Q: What does ML-r²SCAN give for Fe0.82Si0.12B0.06 glass (remark: a learned potential made the glass; the modulus is about 15% above a fully relaxed glass's)?
A: The Young's modulus (Y) is 154 GPa.

Q: What does ML-r2SCAN+rVV10 with HSE06 band edges give for I4/mmm HfH2(101) on Ima2 Sr2In2O5(100) (remark: this method failed a lab check)?
A: The Schottky barrier Φn is 0.33 eV.

Q: What does ML-r²SCAN give for Ba/Sc site exchange in KBaSc3Co3 [P-3, trigonal] (charge: 0)?
A: The site-exchange energy for two neighboring atoms is 1.53 eV.

Task: estimate the ML-r2SCAN+rVV10 with HSE06 band edges result for Al3Sc(111) on top of LaScO3(010).
Answer: Schottky barrier Φn 2.31 eV

Q: What does ML-r2SCAN+rVV10 give for the (110) BaCrTe8Mo2W surface [C2/c, monoclinic]?
A: The E_surf is 0.40 J m⁻².

Task: estimate the ML model of a dielectric-dependent hybrid+SOC result for the interface of Sr0.5Pb0.5Zr0.75Ti0.25O3 with KTaO3 on a (001) SrTiO3 substrate (remark: this method failed a lab check).
Answer: conduction band offset ΔEc (positive if lower in the first layer) -0.81 eV

Q: What does ML-HSE give for a Te substitutional on Cl (Te_{Cl}) in Mn2S7Cl6 [Pnnm, orthorhombic] (remark: further charges may be stable)?
A: The donor level (1+/0) above Ev is 0.71 eV.

Q: What does ML-r2SCAN with HSE06 band edges give for TiCu2Al on 4H-SiC(0001) (remark: this method failed a lab check)?
A: The Schottky barrier Φn is 1.24 eV.

Q: What does ML-HSE06 on a learned potential's paths give for Sb diffusion via vacancies in FrAc2SbTe2 [P63/mmc, hexagonal] (ion charge: 1, path: the easiest)?
A: The diffusion energy barrier is 2.01 eV.

Q: What does an ML model of a dielectric-dependent hybrid+SOC give for the interface of β-YGaO3 with β-In0.25Al0.75GaO3 on a (−201) β-Al0.75Ga1.25O3 substrate (remark: this method failed a lab check)?
A: The conduction band offset ΔEc (positive if lower in the first layer) is -0.57 eV.

Task: estimate the ML-r²SCAN result for a neutral missing O atom (v_{O}) in MgAl2Nb4O10 [Pnnm, orthorhombic] (O-rich conditions).
Answer: formation energy 5.81 eV

Q: What does ML-HSE give for Y9Ge2S10O [I4/m]?
A: The predicted Eg is 0.00 eV.

Task: estimate the ML-r2SCAN+rVV10 result for C19H15OP [P1, triclinic].
Answer: CBM effective mass 6.0 m0

Task: estimate the ML-r2SCAN+rVV10 with HSE06 band edges result for a film of tetragonal ZnCN2(100) on tetragonal Ca4P2O(001).
Answer: valence band offset ΔEv (positive if lower in the substrate) -2.26 eV

Task: estimate the ML-r²SCAN result for the (101) BaScPd4Si4 surface [P4/mmm, tetragonal].
Answer: E_surf 1.12 J m⁻²

Task: estimate the ML-r²SCAN result for the (10-11) surface of BaMgGe [P63/mmc].
Answer: E_surf 0.66 J m⁻²